Task: estimate the ML-r²SCAN+rVV10 result for SnBa2P2 (Immm).
Answer: predicted band gap 0.00 eV

Task: estimate the ML-DFT (r2SCAN) result for Ta3Fe13W3Au2 (Amm2).
Answer: predicted band gap 0.00 eV

Task: estimate the ML-r²SCAN+rVV10 result for Li2TeO4 (Pbcn).
Answer: predicted band gap 3.03 eV

Q: What does ML-DFT (r2SCAN) give for AlGaNa2S4 (I-42m)?
A: The predicted band gap is 3.38 eV.

Q: What does ML-DFT (r2SCAN) give for Sc2BiCsO6 (P-421m)?
A: The predicted band gap is 2.08 eV.

Q: What does ML-DFT (r2SCAN) give for Hg2LiK3F9 (P-3m1)?
A: The predicted band gap is 0.00 eV.

Q: What does ML-DFT (r2SCAN) give for CoOs3Si4 (R3)?
A: The predicted band gap is 0.00 eV.

Q: What does ML-r²SCAN+rVV10 give for YBrO4 (P212121)?
A: The predicted band gap is 4.36 eV.